Machine-learning estimates, not calculations

With estimated HSE06, we obtain for the As_C-Ti_C pair in diamond a binding energy (positive if they attract) (Fermi level at the conduction band's bottom) of 2.04 eV.
Calculations on the nearest-neighbour pair of an interstitial Cl atom and a single Cl interstitial in zinc-blende GaSb with estimated HSE06 yield a pair binding energy at total charge +2 of 0.31 eV.
Calculations on Sn in place of one Al atom beside Si in place of one Al atom in sapphire (Al2O3) with estimated HSE06 yield a pair binding energy (Si_Al(+1) + Sn_Al(+1) → Si_Al–Sn_Al(+2)) of -0.4 eV.
With ML-HSE06, we obtain for a complex of Ga replacing a C atom and an extra, interstitial Cl atom in 4H-SiC a neutral binding energy of 3.04 eV.
With estimated HSE06, we obtain for Mg substituting for Al next to a K interstitial in wurtzite AlN a complex binding energy for total charge +1 of 0.38 eV.
Calculations on Ca substituting for Ga with a single Ge atom replacing Ga as its nearest neighbour in wurtzite GaN (P63mc) with surrogate HSE06 yield a binding energy for all-neutral constituents of 3.27 eV.
Calculations on Mo occupying one Zr site and Mg substituting for Zr on neighbouring sites in monoclinic ZrO2 with surrogate HSE06 yield a pair binding energy (Mg_Zr(-2) + Mo_Zr(-1) → Mg_Zr–Mo_Zr(-3)) of -0.28 eV.
Calculations on a complex of substitutional sodium on the zirconium sublattice and a Cl_i interstitial in zircon (ZrSiO4) with ML-estimated HSE06 yield a binding energy (positive if they attract) (Na_Zr(-3) + Cl_i(0) → Na_Zr–Cl_i(-3)) of 0.88 eV.
With surrogate HSE06, we obtain for a complex of a N_As substitution and Sc in place of one Ga atom in zinc-blende GaAs a binding energy for E_F pinned at the conduction band's bottom of 0.54 eV.
With ML-HSE06, we obtain for a complex of the Cu_i defect and the Ti vacancy at nearest-neighbour separation in antiferrodistortive SrTiO3 a binding energy (positive if they attract) (Fermi level at the conduction band's bottom) of -2.52 eV.
Calculations on a complex of Ca at a Hf site and substitutional Ca on the Hf sublattice in baddeleyite-type HfO2 with ML-estimated HSE06 yield an energy lowering upon pairing, Ca_Hf(-1) + Ca_Hf(0) → Ca_Hf–Ca_Hf(-1) of 1.07 eV.
With surrogate HSE06, we obtain for a nearest-neighbor pair of niobium in place of one tungsten atom and niobium substituting for tungsten in bulk 2H-WS2 a binding energy of the complex formed via Nb_W(-1) + Nb_W(-1) → Nb_W–Nb_W(-2) of -0.63 eV.
Calculations on Zr on B's site next to a vacancy of B in cubic BN with ML-predicted HSE06 yield a complex binding energy with E_F at the conduction band's bottom of 2.16 eV.
With ML-HSE06, we obtain for La at an Al site paired with a vacant O site in rhombohedral LaAlO3 (R-3c) an energy lowering upon pairing, La_Al(0) + v_O(0) → La_Al–v_O(0) of 0.75 eV.
With ML-HSE06, we obtain for one Si atom in place of a host Sn atom directly beside Cu occupying one Sn site in rutile SnO2 a fixed-charge binding energy (q = -2) of 0.62 eV.
Calculations on a single Sb atom replacing Si adjacent to the Si monovacancy in quartz (SiO2) (P3221) with estimated HSE06 yield a binding energy for Sb_Si(+1) + v_Si(-2) → Sb_Si–v_Si(-1) of 3.99 eV.